Compound, Space group, Method, Result
Sr2Ir3BaSb4, P-4m2, ML-DFT (r2SCAN), free-carrier plasma energy without interband screening 3.52 eV
calcium lutetium oxide (CaLu2O4), Cmcm, ML-DFT (r2SCAN), α_h 4.8